ML-HSE predicts that a missing S atom in K₂ZnZrS₄ (potassium zinc zirconium sulfide) (Cm, monoclinic) (remark: further charges may be stable) has a (1-/0) level relative to the valence band maximum of 2.15 eV.
ML-HSE gives N on Se's site in NdAsSe (Pnma) (remark: further charges may be stable; 4f levels left out) a (1-/0) level relative to the valence band maximum of 0.05 eV.
ML-HSE predicts that a N substitutional on P in ordered In₀.₅Al₀.₅P (P4̄m2, tetragonal) (remark: further charges may be stable) has a (1-/0) level relative to the valence band maximum of 2.19 eV.
ML-r2SCAN with HSE06 band edges gives antisite Ni on the Al sublattice in NiAl₃O₆ (nickel aluminum oxide) (P1, triclinic) (remark: further charges may be stable) a (1-/0) level relative to the valence band maximum of 1.73 eV.
ML-HSE predicts that a Cl substitutional on O in Bi₂O₃ (bismuth oxide) (Pccn, orthorhombic) (remark: further charges may be stable) has a (1-/0) level relative to the valence band maximum of 2.88 eV.
ML-r2SCAN+rVV10 with HSE06 band edges predicts that a vanadium substitutional on Pt in PtS₂ (platinum sulfide) (P3̄m1, trigonal) (remark: further charges may be stable) has a (1-/0) level relative to the valence band maximum of 0.67 eV.
ML-r2SCAN with HSE06 band edges gives a Sn substitutional on Te in RuTe₂ (ruthenium telluride) (Pnnm, orthorhombic) (remark: further charges may be stable) a (1-/0) level relative to the valence band maximum of 0.10 eV.
ML-DD-RSH-CAM gives a missing As atom in ordered BeSiSb₀.₅As₁.₅ (C2, monoclinic) (remark: further charges may be stable) a (1-/0) level relative to the valence band maximum of 0.99 eV.
ML-HSE gives an Y substitutional on Zr in ZrS₂ (zirconium sulfide) (P3̄m1, trigonal) (remark: further charges may be stable) a (1-/0) level relative to the valence band maximum of 0.00 eV.
ML-r2SCAN with HSE06 band edges predicts that an O substitutional on As in Ga₆GeAs₄Te₅ (Imm2, orthorhombic) (remark: further charges may be stable) has a (1-/0) level relative to the valence band maximum of 0.26 eV.
ML-r²SCAN gives a C substitutional on O in Ba₃Zn₂O₅ (barium zinc oxide) (C2, monoclinic) (remark: further charges may be stable) a (1-/0) level relative to the valence band maximum of 2.46 eV.
ML-DD-RSH-CAM gives interstitial H in KMgNiAtO₆ (P312, trigonal) (remark: further charges may be stable) a (1-/0) level relative to the valence band maximum of 3.84 eV.